{"compound": "ZnO (10-10) with a TiAl2 overlayer", "method": "ML-DFT (r2SCAN)", "interfacial energy γ [J/m²]": -1.4}